Properties predicted by machine learning:

With ML-PBEsol, we obtain for HfTiNi2H6 (P21/c) a volume of 7.66 A^3/atom.
With ML-r2SCAN, we obtain for TiCuZn11 (C2/m) a volume of 14.1 A^3/atom.
With ML-r2SCAN, we obtain for CoInLa (Fmmm) a volume of 22.7 A^3/atom.
With ML-r2SCAN+rVV10, we obtain for RhCa2GeP4 (Pmn21) a volume of 20.4 A^3/atom.
With ML-r2SCAN, we obtain for Sr4Mn4SiGe3C2 (P4/mmm) a volume of 20.1 A^3/atom.
With ML-r2SCAN+rVV10, we obtain for Zr14B42SbAu8S3 (P3m1) a volume of 10.9 A^3/atom.
Calculations on SrNi2GeSi (P4/nmm) with ML-r2SCAN yield a volume of 16.6 A^3/atom.
Calculations on Ca3InSn2 (P4/mmm) with ML-r2SCAN yield a volume of 28.3 A^3/atom.
With ML-r2SCAN+rVV10, we obtain for Ga3Co3Sn2As5P5 (Cc) a volume of 18.0 A^3/atom.
With ML-B3LYP, we obtain for Ca15Mn17Se48 (R3) a volume of 24.7 A^3/atom.
Calculations on Mn2Pd6B (Fm-3m) with ML-r2SCAN yield a volume of 14.4 A^3/atom.
Calculations on Ca2RhPd (P4/mmm) with ML-r2SCAN yield a volume of 20.5 A^3/atom.
With ML-r2SCAN+rVV10, we obtain for Pd4Sb3Ge5 (R3) a volume of 19.6 A^3/atom.
Calculations on BaGeSe2 (Cmmm) with ML-r2SCANh yield a volume of 30.9 A^3/atom.
With ML-r2SCAN+rVV10, we obtain for Sr2VO3N (Pnma) a volume of 14.3 A^3/atom.
Calculations on BaCu9Al4 (R-3m) with ML-r2SCAN yield a volume of 15.2 A^3/atom.